Values estimated by a neural network for possibly hypothetical materials (not calculations).

Q: What does ML-r2SCAN+rVV10 give for KNaGa2BiSb7 (space group Pmn21)?
A: The estimated lowest direct bandgap including spin-orbit interaction is 0.55 eV.

Task: estimate the ML-HSE06 result for Lu3Cu3Sb4 (space group I-43d).
Answer: estimated lowest direct bandgap including spin-orbit interaction 0.68 eV